| compound | symmetry | system | functional | remark | result |
|---|---|---|---|---|---|
| sodium tetracyanoborate | #227 | (110) surface | ML-r2SCAN | - | surface formation energy 0.22 J m⁻² |
| SCl2O6 | #15 | (101) surface, from the bulk band edges | ML-HSE06 | - | ionisation energy 9.32 eV |
| BiMg3La | #200 | - | ML-PBEsol | - | heat of formation -0.27 eV atom⁻¹ |
| ordered Ba0.25Sr0.5Ca0.25 | #225 | - | ML-r2SCAN | - | predicted Eg 0.00 eV |
| glassy Fe42Co26Nb32 | - | - | ML-r2SCAN | a learned potential made the glass; the modulus is about 15% above a fully relaxed glass's | Young's modulus 142 GPa |
| Th4B2C4O | #12 | (001) surface | ML-r2SCAN | - | energy of fluorine adsorption with the regularized-restored SCAN (r²SCAN) functional -2.59 eV |
| NaPbCrCl6 | P-31c | - | ML-r2SCAN+U+rVV10 | - | predicted Eg 2.39 eV |
| Hf0.62Si0.38O0.762N0.825 glass | - | - | ML-r2SCAN with HSE06's shift | a learned potential made the glass; this method failed a lab check | predicted Eg (Tauc) 3.65 eV |